Estimated by a model fitted to DFT

ferroelectric orthorhombic HfO2, interstitial copper atom complexed with an interstitial hydrogen atom (Cu_i–H_i)
functional: ML-predicted DFT-HSE06
binding energy (positive if they attract) (Fermi level at the host's own trapped hole's level): -0.51 eV

α-quartz SiO2 [P3_221], lithium-on-silicon substitution complexed with an interstitial carbon atom (Li_Si–C_i)
functional: estimated DFT-HSE06
binding energy (positive if they attract) (Li_Si(-1) + C_i(+1) → Li_Si–C_i(0)): 5.14 eV

4H-SiC, oxygen-on-silicon substitution complexed with a titanium-on-silicon substitution (O_Si–Ti_Si)
functional: ML-DFT-HSE06
binding energy (positive if they attract) (O_Si(-1) + Ti_Si(-1) → O_Si–Ti_Si(-2)): 1.1 eV

AlN, chlorine-on-nitrogen substitution complexed with a manganese-on-aluminum substitution (Cl_N–Mn_Al)
functional: surrogate DFT-HSE06
binding energy (positive if they attract) (Cl_N(0) + Mn_Al(-1) → Cl_N–Mn_Al(-1)): 0.99 eV

antiferrodistortive TiSrO3, fluorine-on-oxygen substitution complexed with a gallium-on-strontium substitution (F_O–Ga_Sr)
functional: ML-predicted DFT-HSE06
binding energy (positive if they attract) (Fermi level at mid-gap): 0.04 eV

β-Ga2O3 [C2/m], C on Ga's site next to Li on Ga's site
functional: surrogate DFT-HSE06
binding energy (positive if they attract) (between neutral defects): 4.2 eV

CdTe, aluminum-on-cadmium substitution complexed with a fluorine-on-tellurium substitution (Al_Cd–F_Te)
functional: ML-predicted DFT-HSE06
binding energy (positive if they attract) (Fermi level at mid-gap): -0.05 eV

GaN, phosphorus-on-gallium substitution complexed with a silicon-on-gallium substitution (P_Ga–Si_Ga)
functional: estimated DFT-HSE06
binding energy (positive if they attract) (P_Ga(0) + Si_Ga(+1) → P_Ga–Si_Ga(+1)): 0.33 eV

Si, substitutional gallium complexed with an interstitial vanadium atom
functional: estimated DFT-HSE06
binding energy (positive if they attract) (between neutral defects): 1.64 eV

BN [F-43m], antimony-on-boron substitution complexed with an interstitial lithium atom (Sb_B–Li_i)
functional: ML-estimated DFT-HSE06
binding energy (positive if they attract) (Fermi level at the valence band's top): -1.13 eV

GaP, selenium-on-phosphorus substitution complexed with an interstitial nickel atom (Se_P–Ni_i)
functional: ML-DFT-HSE06
binding energy (positive if they attract) (Se_P(+1) + Ni_i(+1) → Se_P–Ni_i(+2)): -0.47 eV

diamond-cubic Ge [Fd-3m], interstitial K next to interstitial Mn
functional: ML-DFT-HSE06
binding energy (positive if they attract) (between neutral defects): 0.33 eV